Estimates for ideal, clean interfaces

Q: What does ML-r2SCAN+rVV10 give for hexagonal Yb$_{3}$Si$_{5}$(10$\bar{1}$1)/hexagonal Cd(10$\bar{1}$1)?
A: The work of separation (WoS) is 1.7 J/m^2.

Q: What does ML-r2SCAN+rVV10 give for TiSi$_{2}$(001) (Cmcm)/rock-salt NaH(100) (remark: this method failed a lab check: work of separation)?
A: The work of separation (WoS) is 0.8 J/m^2.

Task: estimate the ML-r2SCAN+rVV10 result for fcc Ni(100)/orthorhombic FeAl$_{6}$(001).
Answer: work of separation (WoS) 4.4 J/m^2

Q: What does ML-r2SCAN+rVV10 give for cubic Si(110)/tetragonal Ga$_{2}$AsP(001) [zincblende (100)]?
A: The work of separation (WoS) is 1.9 J/m^2.

Q: What does ML-r2SCAN+rVV10 give for Pnnm CrB4(100) on Im-3m Ta(110)?
A: The work of separation (WoS) is 7.7 J/m^2.

Q: What does ML-r2SCAN+rVV10 give for cubic TmAu(110)/tetragonal RbAlF$_{4}$(001) (remark: this method failed a lab check: work of separation)?
A: The work of separation (WoS) is 0.3 J/m^2.

Task: estimate the ML-r2SCAN+rVV10 result for tetragonal Ba$_{2}$ZnN$_{2}$(001)/orthorhombic SiS$_{2}$(010).
Answer: work of separation (WoS) 0.4 J/m^2

Q: What does ML-r2SCAN+rVV10 give for rock-salt InTe(110)/tetragonal Hf$_{5}$Te$_{4}$(100)?
A: The work of separation (WoS) is 0.8 J/m^2.

Task: estimate the ML-r2SCAN+rVV10 result for α2-Ti$_{3}$Al(0001)/hexagonal YGa$_{2}$(10$\bar{1}$1).
Answer: work of separation (WoS) 2.9 J/m^2

Q: What does ML-r2SCAN+rVV10 give for P4132 Mo3Al2C(100) on Fm-3m PbS(100) (remark: this method failed a lab check: work of separation)?
A: The work of separation (WoS) is 1.8 J/m^2.

Task: estimate the ML-r2SCAN+rVV10 result for the Pt$_{3}$Sn(111)/IrO$_{2}$(100) interface (remark: this method has passed no lab check, and failed one on pairs that react).
Answer: interfacial cleavage energy 2.3 J/m^2

Q: What does ML-r2SCAN+rVV10 give for hexagonal Ru(10$\bar{1}$0)/orthorhombic PdP$_{2}$O$_{6}$(010) (remark: this method failed a lab check: work of separation)?
A: The work of separation (WoS) is 1.2 J/m^2.

Q: What does ML-r2SCAN+rVV10 give for cubic HoTl(110)/trigonal Ti$_{6}$O(10$\bar{1}$0)?
A: The work of separation (WoS) is 2.9 J/m^2.

Task: estimate the ML-r2SCAN+rVV10 result for hexagonal PtSn(10$\bar{1}$1)/monoclinic Ni$_{5}$Ge$_{3}$(110).
Answer: work of separation (WoS) 2.6 J/m^2

Q: What does ML-r2SCAN+rVV10 give for orthorhombic W$_{2}$C(101)/rhombohedral RbLuS$_{2}$(0001) (remark: this method failed a lab check: work of separation)?
A: The work of separation (WoS) is 0.4 J/m^2.

Q: What does ML-r2SCAN+rVV10 give for tetragonal PdHg(110)/cubic Cs$_{2}$TeBr$_{6}$(111) (remark: this method failed a lab check: work of separation)?
A: The work of separation (WoS) is 0.4 J/m^2.

Q: What does ML-r2SCAN+rVV10 give for the Sr(111)/LiF(110) interface (remark: this method failed a lab check: a work of adhesion's change between two substrates)?
A: The interfacial cleavage energy is 0.5 J/m^2.

Q: What does ML-r2SCAN+rVV10 give for cubic Ca(100)/tetragonal HfO$_{2}$(001) (remark: this method failed a lab check: work of separation)?
A: The work of separation (WoS) is 1.4 J/m^2.

Q: What does ML-r2SCAN+rVV10 give for hexagonal VB$_{2}$(10$\bar{1}$2)/orthorhombic ZnSb(001) (remark: this method failed a lab check: work of separation)?
A: The work of separation (WoS) is 2.1 J/m^2.

Q: What does ML-r2SCAN+rVV10 give for rutile CoF$_{2}$(100)/cubic ZnS(110)?
A: The work of separation (WoS) is 0.5 J/m^2.

Q: What does ML-r2SCAN+rVV10 give for P42/mnm TaO2(100) on P-3m1 Ag2F(10-10)?
A: The work of separation (WoS) is 1.5 J/m^2.

Q: What does ML-r2SCAN+rVV10 give for Fm-3m RbBr(110) on Fm-3m K2SnCl6(110)?
A: The work of separation (WoS) is 0.3 J/m^2.

Q: What does ML-r2SCAN+rVV10 give for tetragonal Zr$_{3}$Te(100)/hexagonal Mg(0001)?
A: The work of separation (WoS) is 1.7 J/m^2.

Q: What does ML-r2SCAN+rVV10 give for rhombohedral HgIn(01$\bar{1}$2)/rock-salt NaH(100) (remark: this method failed a lab check: work of separation)?
A: The work of separation (WoS) is 0.5 J/m^2.

Q: What does ML-r2SCAN+rVV10 give for cubic Ca(100)/cubic CoGa(110)?
A: The work of separation (WoS) is 2 J/m^2.

Q: What does ML-r2SCAN+rVV10 give for P6/mmm Li3N(11-20) on R-3m CuRhO2(10-11)?
A: The work of separation (WoS) is 2.5 J/m^2.

Task: estimate the ML-r2SCAN+rVV10 result for bcc Nb(100)/C40 TaGe$_{2}$(10$\bar{1}$1).
Answer: work of separation (WoS) 3.8 J/m^2

Q: What does ML-r2SCAN+rVV10 give for cubic Ta$_{3}$Al$_{2}$C(100)/scheelite CaWO$_{4}$(112) (remark: this method failed a lab check: work of separation)?
A: The work of separation (WoS) is 1.7 J/m^2.

Task: estimate the ML-r2SCAN+rVV10 result for Pm-3m YPd3(100) on P4/mmm FePt(101).
Answer: work of separation (WoS) 3.2 J/m^2

Q: What does ML-r2SCAN+rVV10 give for tetragonal TiSb$_{2}$(110)/L10 MnPt(101)?
A: The work of separation (WoS) is 2.6 J/m^2.

Task: estimate the ML-r2SCAN+rVV10 result for orthorhombic CaTi$_{2}$O$_{4}$(021)/fcc Al(110).
Answer: work of separation (WoS) 2.6 J/m^2

Q: What does ML-r2SCAN+rVV10 give for oP$_{10}$-CrB$_{4}$(101)/D03 LaMg$_{3}$(100)?
A: The work of separation (WoS) is 3 J/m^2.